RuAl(110) deposited on delafossite-structured PdCoO2(01−12) was studied in ML-r2SCAN+rVV10 (remark: this method failed a lab check), where its ideal work of separation (W_sep) equals 2.73 J m⁻².
Within ML-r2SCAN meta-GGA, an Au3Ta/amorphous Al2O3 gate stack, with 7 interfacial O atoms per nm² (remark: a learned potential made the glass) is found to have an unrelaxed W_sep of 2.64 J m⁻².
The (10-11) surface of ULu2O6 (P321) (from the bulk band edges) was studied in ML-r2SCAN meta-GGA, where its E_vac − E_VBM equals 6.94 eV.
GdKO3 (Fd-3m) was studied in ML-r2SCAN meta-GGA, where its bulk modulus B0 equals 82 GPa.
ZnPtMg2Ba (I4mm) was studied in ML-r2SCAN meta-GGA, where its formation energy per atom equals -0.48 eV atom⁻¹.
Ba2MnMoO6 (R-3m) was studied in ML-r2SCAN+U, where its hole effective mass equals 4.6 mₑ.
amorphous Si–Ta–O (16 at.% Si, 14.8 at.% Ta and 69.1 at.% O) was studied in ML-r2SCAN meta-GGA (remark: a learned potential made the glass), where its predicted band gap including tail states equals 4.00 eV.
Within ML-r2SCAN meta-GGA, NiGa6Mn2TiP2 (I4mm) is found to have a bulk modulus B0 of 103 GPa.
Within ML-r2SCAN meta-GGA, PbGaO(LuO3) (P21) is found to have an effective mass of electrons of 0.88 mₑ.
Within ML-r2SCAN meta-GGA, UPtSrO6 (P-31c) is found to have a predicted band gap of 1.66 eV.
Within an ML model of a dielectric-dependent hybrid + spin-orbit coupling, the interface of La0.5Y0.5Sc0.75Lu0.25O3 with BaSnO3 on a (001) KNbO3 substrate (remark: this method failed a lab check) is found to have a conduction band step from the first layer to the second layer of -3.56 eV.
Within ML-HSEsol, HgMg2Se3 (Cc) is found to have an optical permittivity ε_opt of 5.41.
Within ML-r2SCAN meta-GGA, Fe6Co6SiGe5 (Immm) is found to have a Drude plasma frequency of 4.11 eV.
Within ML-HSE06 hybrid DFT, CaTeO2 (Pmn2_1) is found to have a predicted band gap of 1.37 eV.
Within ML-r2SCAN+U+rVV10, VNaRb2Cl6 (Fm-3m) is found to have an effective mass of electrons of 8.5 mₑ.
Within ML-r2SCAN+rVV10 with HSE06 band edges, hexagonal WN(0001) on trigonal ZrS2(0001) (remark: this method failed a lab check) is found to have an n-SBH of 0.24 eV.
In2Ni4Ca (I4/mcm) was studied in ML-r2SCAN meta-GGA, where its modulus of rigidity equals 36.2 GPa.
La4Sb2PN2 (C2/m) was studied in ML-r2SCAN+rVV10, where its predicted band gap equals 0.00 eV.
The (001) surface of La2MgAg3Sn4 (P-4m2) was studied in ML-r2SCAN meta-GGA, where its work function Φ equals 3.93 eV.
Within ML-r2SCAN+rVV10, Cu3K2S2F (R-3m) is found to have a bulk modulus B0 of 28.8 GPa.
amorphous Si27Ta26Y25Sr22 oxide was studied in ML-r2SCAN meta-GGA (remark: a learned potential made the glass), where its formation energy per atom (ΔEf) equals -3.27 eV atom⁻¹.
β-Ga2O3/β-Al1.25In0.5Ga0.25O3 on β-Al1.5In0.5O3(−201) was studied in an ML model of a dielectric-dependent hybrid + spin-orbit coupling (remark: this method failed a lab check), where its valence band step from the second layer to the first layer equals -0.10 eV.
Within ML-r2SCAN meta-GGA, amorphous TaSbSe (atomic ratio Ta:Sb:Se = 6:57:37) (remark: a learned potential made the glass) is found to have a static relative permittivity εr of 36.0.
Within ML-HSE06 hybrid DFT, Eu2Se2S (Cmmm) is found to have a predicted band gap of 0.00 eV.
amorphous Al–Y–Zr–Si–O (19.4 at.% Al, 13.2 at.% Y, 4.7 at.% Zr, 1.6 at.% Si and 61.2 at.% O) was studied in ML-r2SCAN+rVV10 (remark: a learned potential made the glass), where its E-modulus equals 126 GPa.
Within ML-r2SCAN meta-GGA, WGaPtNi glass (atomic ratio W:Ga:Pt:Ni = 37:32:26:5) (remark: a learned potential made the glass; the modulus is about 15% above a fully relaxed glass's) is found to have an E-modulus of 142 GPa.
Within ML-GW (G0W0 from r2SCAN), BiGa15Sb8As8 (C2) is found to have a predicted band gap of 0.58 eV.
the interface of β-In0.25Al0.75GaO3 with β-Al0.25In0.5Ga1.25O3 on a (−201) β-Al0.5In0.25Ga1.25O3 substrate was studied in an ML model of a dielectric-dependent hybrid + spin-orbit coupling (remark: this method failed a lab check), where its valence band step from the second layer to the first layer equals -0.31 eV.
W2ErLiO8 (P2/c) was studied in ML-r2SCAN and HSE06, where its optical permittivity ε_opt equals 3.94.
Within ML-r2SCAN+rVV10 with HSE06 band edges, monoclinic PbTi3O7(001) grown on cubic GaN(111)A is found to have a valence band step from the substrate to the film of 0.07 eV.
the Pd/CdZnTe2(110) contact was studied in ML-r2SCAN meta-GGA, where its interface energy per unit area equals -0.13 J m⁻².
Within ML-HSE06 hybrid DFT, Ca9Tm2O12 (C2/m) (remark: 4f levels left out) is found to have a predicted band gap of 5.45 eV.